Surrogate-model predictions

At the ML-predicted HSE06 level, Nb_Ga with a neighbouring V_Ga, q = -1 in wurtzite GaN shows an activation energy for migration of 2.7 eV.

According to ML-predicted r2SCAN, P hopping via vacancies in HfO2 in Pca21 (polar orthorhombic, on O's site, paired with a vacancy of O, charge +1) has an activation energy for migration of 1.68 eV.

At the surrogate r2SCAN level, interstitially diffusing Al [+1] in InP (zinc-blende) shows a migration enthalpy of 1.13 eV.

At the estimated r2SCAN level, mobile interstitial As in the -1 charge state in SrTiO3 (tetragonal) shows a migration enthalpy of 1.12 eV.

According to ML-HSE06, interstitial Ge atoms in the +4 charge state in litharge-type SnO has a migration barrier of 1.19 eV.

According to ML-estimated r2SCAN, antimony migration by the interstitial mechanism in HfSiO4 in I41/amd (zircon-type, charge +1) has a rate-limiting migration barrier of 0.59 eV.

At the ML-r2SCAN level, interstitially diffusing Sr [+2] in bulk hexagonal BN shows an activation energy for migration of 0.49 eV.

At the ML-predicted r2SCAN level, the interstitial Co atom in charge state +3 in LaAlO3 in R-3c (rhombohedral) shows a migration barrier of 2.6 eV.

At the ML-r2SCAN level, Au interstitial, q = -1 in YOF in R-3m (rhombohedral) shows a rate-limiting migration barrier of 1.4 eV.

At the estimated r2SCAN level, W on Be moving with a neighbouring V_Be, q = -1 in BeO in P63mc (wurtzite) shows a migration barrier of 2.66 eV.

According to surrogate r2SCAN, Cd on the Ga site paired with a Ga vacancy, q = -4 in GaSb in F-43m (zinc-blende) has a migration energy of 2.13 eV.

At the ML-predicted r2SCAN level, interstitial Ag in the +2 charge state in GeO2 (α-quartz) shows a migration enthalpy of 0.28 eV.

According to estimated r2SCAN, Ga_Si–V_Si pair in NiSi2 (fluorite-type) has a migration barrier of 1.76 eV.

At the ML-estimated r2SCAN level, vacancy-mediated Ag diffusion in TaN in P-6m2 (WC-type, on N's site, paired with a vacancy of N) shows a hopping barrier for long-range diffusion of 4.34 eV.

At the ML-r2SCAN level, Ta(i)^+2 in bulk 2H-MoS2 shows a kinetic barrier to long-range diffusion of 1.55 eV.

At the estimated r2SCAN level, interstitially diffusing Ta carrying total charge +3 in ZrO2 (monoclinic) shows a migration barrier of 2.44 eV.